Output of a DFT surrogate

EuMnBiH (P4/nmm) by ML-HSE06 → formation energy -0.64 eV per atom